Within ML-DFT-r2SCAN, La6Fe13Zn4 (space group R-3m) is found to have a vibrational free energy (100 K) of 21 meV/atom.
Within ML-DFT-r2SCAN, Sc14SbMo (space group Cmmm) is found to have a volume of 24 Å³ per atom.
a film of hexagonal AuSn(10-10) on fluorite-type HgF2(110) was studied in ML-r2SCAN+rVV10, where its shortest distance across equals 2.1 Å.
La5B2C3S15 (space group C2/c) was studied in ML-DFT-r2SCAN, where its strongest infrared line equals 1201 cm-1.
Within ML-r2SCAN+rVV10, chalcopyrite ZnSiSb2 is found to have an isochoric specific heat at 298 K of 0.27 J/(g K).
Ag2AuBr6 (space group P2_1/c) was studied in ML-r2SCAN+rVV10, where its resistivity times mean free path equals 71 ×10⁻¹⁶ Ω m².
Sr4In3 (space group R-3) was studied in ML-DFT-r2SCAN, where its density equals 4.5 g/cm³.
Within ML-DFT-r2SCAN, Ca2Pt4SbSn3 (space group P-4m2) is found to have a resistivity times mean free path along worst axis of 51 ×10⁻¹⁶ Ω m².
Within ML-r2SCAN+U, Hg3Co2Te2O12 (space group P1) is found to have a distance to the next valence band of its spin of 0.03 eV.
Within ML-DFT-r2SCAN, Mn3Al12Ga5Pt2Rh4 (space group I4/mmm) is found to have a formation energy with spin-orbit coupling of -0.6 eV/atom.
Within ML-DFT-r2SCAN, CsIrPtSiAs (space group C222_1) is found to have a permittivity at 633 nm (ε2) of 9.
Within ML-DFT-r2SCAN, SrInAl (space group Pbcm) is found to have a transverse sound speed of 2.6 km/s.